Estimated by a model fitted to DFT

ML-predicted r2SCAN+rVV10 gives cubic Nb(110) on hexagonal Pr(0001) a work of separation of 2.73 J/m².

ML-predicted r2SCAN+rVV10 gives R-3m Ba3Nb2O8(0001) on R-3c CaCO3(0001) a work of separation of 0.4 J/m².

ML-predicted r2SCAN+rVV10 gives hexagonal La(0001) on rhombohedral Sr3V2O8(0001) (remark: this method failed a lab check: work of separation) a work of separation of 0.96 J/m².

ML-predicted r2SCAN+rVV10 gives Zr(0001) in contact with YVO4(100) (remark: this method failed a lab check: a work of adhesion's change between two substrates) a work of separation of 2.32 J/m².

ML-predicted r2SCAN+rVV10 predicts that tetragonal NbRu(111) on cubic TiRu(100) has a work of separation of 4.84 J/m².

ML-predicted r2SCAN+rVV10 predicts that hexagonal Ta2GaC(0001) on hexagonal Ti3Al(20-21) has a work of separation of 4.86 J/m².

ML-predicted r2SCAN+rVV10 predicts that I4/mcm Zr2Ni(101) on Fm-3m CoSi2(110) has a work of separation of 3.96 J/m².

ML-predicted r2SCAN+rVV10 predicts that I4/m Ti5Se4(110) on P4/mmm K2PtCl4(001) (remark: this method failed a lab check: work of separation) has a work of separation of 0.6 J/m².